PbRbScSe2S in Cmcm
functional: ML-DFT (r2SCAN)
E<sub>f</sub>: -1.45 eV/atom

RbZnMnCl5 in C2/c
functional: ML-r2SCAN+U
E<sub>f</sub>: -1.71 eV/atom

Ba(NH<sub>3</sub>)<sub>2</sub>Se<sub>2</sub> in P-1, triclinic
functional: ML-r2SCAN+rVV10
E<sub>f</sub>: -0.69 eV/atom

U<sub>4</sub>Os<sub>7</sub>Bi<sub>6</sub> in Im-3m, cubic
functional: ML-DFT (r2SCAN)
E<sub>f</sub>: 0.01 eV/atom

CaBi<sub>3</sub>Se<sub>6</sub> in P2<sub>1</sub>/m, monoclinic
functional: ML-r2SCAN+rVV10
E<sub>f</sub>: -0.70 eV/atom

HfNiBr4Cl2 in Pnnm
functional: ML-r2SCAN+U+rVV10
E<sub>f</sub>: -1.38 eV/atom

Sr<sub>4</sub>Ni<sub>2</sub>Sb<sub>8</sub>Pt<sub>3</sub>Rh<sub>3</sub> in P-4m2, tetragonal
functional: ML-DFT (r2SCAN)
E<sub>f</sub>: -0.74 eV/atom

CdSO4·H2O in P21/c
functional: ML-DFT (r2SCAN)
E<sub>f</sub>: -1.40 eV/atom

Ni5GaSb in P4/mmm
functional: ML-DFT (r2SCAN)
E<sub>f</sub>: -0.16 eV/atom

RhPdZn<sub>6</sub> in P4/mmm, tetragonal
functional: ML-DFT (r2SCAN)
E<sub>f</sub>: -0.35 eV/atom

Rb<sub>2</sub>MnI<sub>2</sub>Br<sub>4</sub> in I4/mmm, tetragonal
functional: ML-r2SCAN+U+rVV10
E<sub>f</sub>: -1.22 eV/atom

Ba<sub>2</sub>SrBr<sub>6</sub> in P6<sub>3</sub>/mmc, hexagonal
functional: ML-r2SCAN+rVV10
E<sub>f</sub>: -2.46 eV/atom

HfTi<sub>2</sub>N<sub>4</sub> in Pnma, orthorhombic
functional: ML-DFT (r2SCAN)
E<sub>f</sub>: -1.72 eV/atom

Sr<sub>2</sub>MgTe<sub>3</sub> in Pnma, orthorhombic
functional: ML-r2SCAN+rVV10
E<sub>f</sub>: -1.66 eV/atom

AgTaWO<sub>6</sub> in R3, rhombohedral
functional: ML-r2SCAN+rVV10
E<sub>f</sub>: -2.29 eV/atom

CaPaSb2 in R-3m
functional: ML-DFT (r2SCAN)
E<sub>f</sub>: -0.93 eV/atom